ML-r²SCAN gives hexagonal Mn₅Al₃ (space group P6₃/mcm) a predicted band gap Eg of 0.0 eV.
ML-r²SCAN gives tetragonal ordered Sr₀.₂₅Ca₀.₇₅ (space group P4/mmm) a predicted band gap Eg of 0.0 eV.